Estimated by a model fitted to DFT

monoclinic HfO2 (P21/c), As_O-Li_i complex | ML-estimated HSE06 (remark: shallow levels aren't counted) | +4/+2 level relative to the VBM 1.93 eV
anatase TiO2, La-on-Ti substitution adjacent to an extra N atom between lattice sites | estimated HSE06 (remark: shallow levels aren't counted) | -1/-2 charge-state transition energy above the VBM 2.61 eV
bixbyite In2O3 (Ia-3), 1NN complex of substitutional N on the O site with the Cu_In substitutional defect | estimated HSE06 (remark: shallow levels aren't counted) | thermodynamic charge transition level (+2/+1) from the valence band 1.35 eV
hexagonal La2O3 (P-3m1), complex of Mg substituting for La and Sn at a La site | surrogate HSE06 (remark: shallow levels aren't counted) | ε(-2/-4) referenced to the valence band edge 4.93 eV